According to an ML model of the study of adsorption in HSE06+D4 (starting from r2SCAN's structures), the (112) facet of Ce-Ni-Ga compound CeNiGa$_{6}$ (P4/mmm) has an energy of adsorption of hydrogen from D4-corrected HSE06 of -0.43 eV.
At the ML model of the study of adsorption in HSE06+D4 (starting from r2SCAN's structures) level, the (010) facet of Sr$_{2}$Lu$_{2}$O$_{5}$ (strontium lutetium oxide) (Pbam) shows an energy of adsorption of fluorine from D4-corrected HSE06 of -0.25 eV.
According to ML-r²SCAN, the (11$\bar{1}$) facet of FeIrO$_{4}$ (iron iridium oxide) (P2/c) has an E$_{ad}$ of H using r²SCAN of -1.42 eV.
According to ML-r²SCAN, the (10$\bar{1}$0) facet of Y-Al compound Y$_{3}$Al (P6$_{3}$/mmc) has an energy of adsorption of OOH (r²SCAN meta-GGA) of 0.96 eV.
According to ML-r²SCAN, the (021) facet of Mn$_{2}$FeGe$_{3}$ (manganese iron germanide) (Cmmm) has an E$_{ad}$ of F using r²SCAN of -1.08 eV.
According to ML-RPBE, the (31-1) surface of Cr3ON (C2/m) has a RPBE ΔE$_{ads}$(*H) of -0.31 eV.
According to ML-RPBE, the (001) surface of Zn7Al12 (I4/mmm) has a RPBE ΔE$_{ads}$(*N) of -0.32 eV.
At the ML model of the study of adsorption in HSE06+D4 (starting from r2SCAN's structures) level, the (10$\bar{1}$) facet of VMo$_{2}$S$_{4}$ (vanadium molybdenum sulfide) (C2/c) shows an E$_{ads}$ of CO (HSE06+D4) of -1.14 eV.